Estimated by a model fitted to DFT

{"formula": "P63/mmc RhTe(10-11) on R-3m Bi(01-15)", "xc": "ML-estimated r²SCAN+rVV10", "separation work [J m⁻²]": 1.3}
{"formula": "rhombohedral ZnSnF6(01-12)/orthorhombic CdUO4(010) stack", "xc": "ML-estimated r²SCAN+rVV10", "separation work [J m⁻²]": 0.44}